Estimates for ideal, clean interfaces

We ran estimated r2SCAN+rVV10 on Pmn21 Ag3PS4(010) on R-3m RbHoSe2(0001) and found that its work of separation (WoS) is 0.31 J m⁻².
We ran estimated r2SCAN+rVV10 on the Nb2GaC(0001)/ScAl3(110) interface and found that its work of separation (WoS) is 3.5 J m⁻².